These calculated values have been blurred a little, so none is exact

Calculations on Nb on Hf's site next to interstitial O in monoclinic HfO2 (P21/c) with approximate DFT-HSE06 (remark: Nb_Hf–O_i(+1) is lower with its parts further apart) yield a (2+/+) level relative to the valence band maximum of 0.92 eV.